Values estimated by a neural network for known or invented materials.

ML-r2SCAN+U predicts that PbCoPaO₅ (P6̄m2) has a hole effective mass mh* of 2.12 m₀. ML-r²SCAN predicts that SrAgGe₃ (Cm) has a bulk elastic modulus of 60 GPa. ML-HSE predicts that BiGeAsO6 (P312) has an estimated band gap of 3.89 eV. ML-r²SCAN predicts that a HfSn/SiGe(001) Schottky junction has an interfacial energy of 0.48 J/m2. ML-HSE06 on a learned potential's paths predicts that migration of the Ag interstitial in Na₂NbAgSe₃O (P1̄) (ion charge: 1, path: the easiest) has an E_mig of 0.16 eV. ML-r²SCAN predicts that CsAsH3 (Pnma) has a static relative permittivity of 6.7. ML-r2SCAN+rVV10 gives the monolayer h-BN/Ni(111) interface an unrelaxed separation energy per unit area of 0.79 J/m2. ML-HSE06 on a learned potential's paths gives migration of the Se interstitial in La₂Se₃ (P6₁) (path: the easiest) an E_mig of 0.37 eV. ML-r2SCAN+U gives SrCaV₂O₇ (C2/m) a hole effective mass mh* of 5.2 m₀. ML-r²SCAN predicts that K2S3O6 (Pnma) has a hole effective mass mh* of 7.7 m₀. ML-r2SCAN+rVV10 gives monolayer ZrS3 on MoSi2(110) an unrelaxed separation energy per unit area of 1.48 J/m2. ML-r²SCAN predicts that amorphous Te58In27Ni15 oxide (remark: a learned potential made the glass) has an ε(0) of 17.2. ML-HSE gives the point defect N_O in C₁₀H₆P₂O₄ (P1̄) (remark: further charges may be stable) an E(0/+) - E_VBM of 0.12 eV. ML-HSE06 with spin-orbit coupling where it matters gives CsKGeSe₃ (C2/m) an average electron effective mass of 0.95 m₀. ML-r²SCAN gives the BeGaInAs₂Se (010) surface (Pmn2₁) an ionization potential (IP) of 5.15 eV. ML-r²SCAN predicts that Fr₂Al₂W₃TeO₁₆ (P4/nmm) has a high-frequency dielectric constant ε∞ (r2SCAN) of 4.10.